A fitted model's guesses for known or invented materials.

Task: estimate the ML-HSE result for Rb<sub>2</sub>ZnBr<sub>4</sub> (P2<sub>1</sub>/m).
Answer: estimated energy band gap 4.95 eV

Task: estimate the ML-r2SCAN+rVV10 result for BeAu<sub>2</sub>SiSe<sub>4</sub> (I-4).
Answer: E<sub>form</sub> -0.29 eV per atom